Learned estimates of DFT results for materials that may not exist

Sc8Pt3Ag2 (space group Cmmm) by ML-r2SCAN => unscreened plasma energy of the conduction electrons 2.56 eV
RaMg3Cd3Ga2Te10 (space group P-6c2) by ML-r2SCAN+rVV10 and r2SCAN => maximum shear piezoelectric charge constant 6.7 pC/N
B₂CsNbO₆ (space group Pmn2₁) by ML-r2SCAN => ΔE to next CB 0.16 eV
Ag₃Au₃Sn₁₀WZr₆ (space group Amm2) by ML-r2SCAN => cohesive energy (E_coh) 4.33 eV/atom